ML estimates for real and hypothetical materials:

ML-r²SCAN run on Al₂FeMn₁₆Sn₂Ta₁₂ (R-3m) finished: ε″ (interband, 0.75 eV) = 52
ML-r²SCAN run on Au₄Ca₅Cu (P4/mmm) finished: ε″ (interband, 0.75 eV) = 3.15
ML-r²SCAN run on Ag₃BaGa (Fmm2) finished: ε″ (interband, 0.75 eV) = 49.0
ML-r²SCAN run on V2GaGe (Pm-3m) finished: ε″ (interband, 0.75 eV) = 26.3